Estimates for ideal, clean interfaces

I-42d CuInSe2(110) on Fm-3m KI(100) was studied in ML-r2SCAN+rVV10, where its work of separation equals 0.25 J/m². marcasite-type NiSb<sub>2</sub> (010) deposited on L21 Co<sub>2</sub>FeAl (111) was studied in ML-r2SCAN+rVV10, where its work of separation equals 3.05 J/m². Within ML-r2SCAN+rVV10, L10 NbIr (100) deposited on tetragonal RuIn<sub>3</sub> (001) (remark: this method failed a lab check: work of separation) is found to have a work of separation of 3.4 J/m². zinc-blende AlSb (100) deposited on cubic RbH (110) was studied in ML-r2SCAN+rVV10, where its work of separation equals 1.12 J/m². Pm-3m Cu3Au(110) on P42/mnm ZnF2(110) was studied in ML-r2SCAN+rVV10 (remark: this method failed a lab check: work of separation), where its work of separation equals 0.76 J/m². hexagonal Tm (0001) deposited on hexagonal Nb<sub>2</sub>AlC (0001) was studied in ML-r2SCAN+rVV10, where its work of separation equals 3.58 J/m². Pt (111) on M′-fergusonite-type YTaO<sub>4</sub> (−111) was studied in ML-r2SCAN+rVV10 (remark: this method failed a lab check: a work of adhesion's change between two substrates), where its work of separation equals 1.07 J/m². Within ML-r2SCAN+rVV10, cubic TiIr<sub>3</sub> (100) deposited on hexagonal YB<sub>2</sub> (10-10) is found to have a work of separation of 6.08 J/m². B2 HoMg (110) deposited on cubic CsPbF<sub>3</sub> (110) was studied in ML-r2SCAN+rVV10 (remark: this method failed a lab check: work of separation), where its work of separation equals 1.99 J/m². Within ML-r2SCAN+rVV10, F-43m AgI(110) on Fd-3m Mg2GeO4(110) is found to have a work of separation of 0.58 J/m². tetragonal PdHg (101) deposited on tetragonal BaNb<sub>7</sub>O<sub>9</sub> (001) was studied in ML-r2SCAN+rVV10, where its work of separation equals 1.07 J/m². Cmcm InI(111) on P-6m2 GaSe(0001) was studied in ML-r2SCAN+rVV10, where its work of separation equals 0.23 J/m². Within ML-r2SCAN+rVV10, P-62m Pd2Si(10-10) on P3121 BiPO4(10-10) (remark: this method failed a lab check: work of separation) is found to have a work of separation of 1.07 J/m². tetragonal TiAl (110) deposited on cubic CdTe (100) was studied in ML-r2SCAN+rVV10 (remark: this method failed a lab check: work of separation), where its work of separation equals 1.46 J/m². Zr(0001) on Ta2Si(101) (CuAl2 structure) was studied in ML-r2SCAN+rVV10 (remark: this method has passed no lab check, and failed one on pairs that react), where its work of separation equals 4.09 J/m². Within ML-r2SCAN+rVV10, fcc Ag (111) deposited on C40 NbGe<sub>2</sub> (0001) is found to have a work of separation of 2.22 J/m².